Q: What does ML-DFT-HSE06 give for non-crystalline As–Te–Se (18 at.% As, 61 at.% Te and 21 at.% Se) (remark: a learned potential made the glass)?
A: The estimated gap without tail states is 1.35 eV.

Q: What does ML-r2SCAN+rVV10 give for OsAl<sub>2</sub>(001) covered by CaBr<sub>2</sub>(010) (remark: this method failed a lab check)?
A: The work of separation is 0.51 J/m².

Task: estimate the ML-r2SCAN+D3 result for non-crystalline Ga–Si–Te (13 at.% Ga, 22 at.% Si and 65 at.% Te) (remark: a learned potential made the glass).
Answer: formation energy -0.07 eV/atom

Q: What does ML-DFT-r2SCAN give for BaCo<sub>2</sub>In (space group R-3m, #166)?
A: The bulk modulus is 50.0 GPa.

Task: estimate the ML-r2SCAN+U result for HgMnWO<sub>6</sub> (space group P312, #149).
Answer: shear modulus 40.2 GPa

Q: What does ML-DFT-r2SCAN give for Ti<sub>4</sub>Si<sub>3</sub>GePb<sub>8</sub>O<sub>24</sub> (space group Pm, #6) (remark: without LO-TO splitting)?
A: The highest zone-center phonon frequency is 980 cm-1.

Task: estimate the ML-r2SCAN+rVV10 result for 4H SiC(0001)B covered by CaS(100), fit 3 (remark: this method failed a lab check).
Answer: work of separation 1.56 J/m²

Q: What does ML-DFT-HSE06 give for non-crystalline Sb–Te–Se (28 at.% Sb, 59 at.% Te and 13 at.% Se) (remark: a learned potential made the glass)?
A: The estimated gap without tail states is 1.18 eV.

Task: estimate the ML-r2SCAN+D3 result for amorphous Ge43Sb9Ga6Se42 (remark: a learned potential made the glass).
Answer: formation energy -0.12 eV/atom

Task: estimate the ML-DFT-r2SCAN result for Hf<sub>2</sub>Ni<sub>5</sub>P<sub>3</sub> (space group Cmc2<sub>1</sub>, #36).
Answer: plasma frequency 1.97 eV

Task: estimate the ML model of a dielectric-dependent hybrid+SOC result for Ba0.5Ca0.5Hf0.25Ti0.75O3/NaTa0.25Nb0.75O3 on SrTiO3(001) (remark: this method failed a lab check).
Answer: electron barrier from the first layer into the second -0.25 eV

Q: What does ML-r2SCAN with HSE06 band edges give for Br replacing S (Br<sub>S</sub>) in Cu<sub>2</sub>NpS<sub>3</sub> (space group C2/m, #12) (Δμ at the growth limit of lowest defect ΔH<sub>f</sub>) (remark: further charges may be stable)?
A: The formation energy with Fermi level in mid gap is 0.66 eV.

Q: What does ML-r2SCAN with hybrid band edges give for amorphous Er1O0.91N0.39 on Si (remark: a learned potential made the glass; this method failed a lab check; 4f levels left out)?
A: The electron barrier is 1.06 eV.

Q: What does ML-DFT-r2SCAN give for amorphous Ir67Cu33 oxide (remark: a learned potential made the glass)?
A: The static dielectric constant is 14.7.

Q: What does ML-DFT-r2SCAN give for PdAl<sub>4</sub> (space group R-3m, #166)?
A: The phonon-limited resistivity at 300 K is 9.1 μΩ cm.

Q: What does ML-HSE06+SOC give for Zn0.1875Cd0.8125Te/CdSe0.3125Te0.6875 on CdTe(110) (remark: this method failed a lab check)?
A: The hole barrier from the first layer into the second is 0.12 eV.